# A fitted model's guesses (not calculations)

ML-r²SCAN predicts that Ba2IrAgZn6 (space group Fm-3m) has a B/G of 2.40.

ML-r²SCAN gives VCrCoPt (space group Pmmm) a B/G of 1.77.

ML-r²SCAN+rVV10 predicts that CsPrSe2 (space group R-3m) has a B/G of 1.71.

ML-r²SCAN predicts that Na2AgPt5RhS10 (space group Pm) has a B/G of 2.58.

ML-r²SCAN gives Zr2Nb4NiRu2 (space group P-3m1) a B/G of 2.78.

ML-r²SCAN predicts that Mg2MoCo3 (space group R-3m) has a B/G of 1.96.

ML-r²SCAN gives AgPd2Sn2 (space group Pmmn) a B/G of 3.60.

ML-r²SCAN gives Sr3Ga2MgSi (space group Imm2) a B/G of 1.47.

ML-r²SCAN gives Hf2VSi2 (space group P4/mbm) a B/G of 1.35.

ML-r²SCAN gives B2RhPd3Sn4 (space group P-4m2) a B/G of 3.07.

ML-r²SCAN gives Ba2Mg3Ti2Zn3N8 (space group Cm) a B/G of 1.82.

ML-r²SCAN+rVV10 predicts that SrSnTe6Au2S13 (space group Pna21) has a B/G of 1.90.